Surrogate-model predictions

P at a site normally held by Hf with Li on the Hf sublattice as its nearest neighbour in baddeleyite-type HfO2 was studied in estimated HSE06 (remark: shallow levels aren't counted), where its ε(+2/+1) − E_V equals 0.52 eV.
Substitutional F on the C site directly beside O occupying one C site in 3C-SiC was studied in ML-predicted HSE06 (remark: shallow levels aren't counted), where its +5/+3 level relative to the VBM equals 0.1 eV.